ML estimates (not simulated directly)

We ran ML-HSE06 + SOC on the SiGe (84.375% Ge)/AlGaAs (62.5% Al) heterojunction, strained to GaAs (001) (remark: this method failed a lab check) and found that its conduction band step from Si0.15625Ge0.84375 to Al0.625Ga0.375As is 0.18 eV.
We ran ML-r²SCAN on the Al2O3–Ni3Cr interface, interfacial oxygen 4.5 nm⁻² (remark: a learned potential made the glass) and found that its unrelaxed interfacial separation energy per unit area is 2.01 J/m2.
When the (21-30) surface of LaSb in P63mc (from the bulk band edges) is calculated with ML-HSE06, the ionisation energy is 3.98 eV.
When Ge5 Li3 Mo5 Sc1 Ti1 V3 in Cm is calculated with ML-r2SCAN+rVV10, the estimated band gap is 0.00 eV.
When an aluminum-on-sulfur antisite defect in Al2 Hg1 S4 in Pnma is calculated with ML-HSE06 (remark: further charges may be stable), the (+/0) CTL above the VBM is 2.24 eV.
When the (210) surface of ZrSn4Zn in F-43m is calculated with ML-r²SCAN, the work function Φ is 4.21 eV.
When Hf1 O8 Pt1 Zr2 in P-1 is calculated with ML-r²SCAN, the mh is 2.32 m_e.
We ran ML-r2SCAN with HSE06 band edges on a boron-on-antimony antisite defect in B1 O4 Sb1 in P1 (growth conditions most conducive to defect formation) (remark: further charges may be stable) and found that its defect formation enthalpy with the Fermi energy at midgap is 3.58 eV.